compound; space group; case; method; remark; (0/+) charge transition level above the VBM [eV]
RhScSrS₄; P2₁/c; S_Sc; ML-HSE06; further charges may be stable; 0.6